ML-r2SCAN+rVV10 predicts that BaLa7GeSb5 (Fd-3m) has an E_form of -1.3 eV atom⁻¹.
ML-r2SCAN gives calcium palladium fluoride (Ca₂PdF₈) (No. 114) an E_form of -2.9 eV atom⁻¹.